Rough figures, taken from calculations and perturbed at random

crystal	space group	case	functional	remark	result
monoclinic ZrO₂	P2₁/c, No. 14	Si–Al defect pair (Si_Zr–Al_Zr)	approximate HSE06	-	transition level above valence band (0/-1) 1.02 eV
monoclinic HfO2	P21/c	Zr on Hf's site next to a vacancy of Hf	approximate HSE06	the host may rearrange around Zr_Hf–v_Hf(-1); Zr_Hf–v_Hf(-4) may not be converged	transition level above valence band (-1/-4) 1.91 eV